orthorhombic Sn28Cu8Ca3Ba21 (Pna21, orthorhombic) by ML-DFT-r2SCAN -> shear modulus 21.3 GPa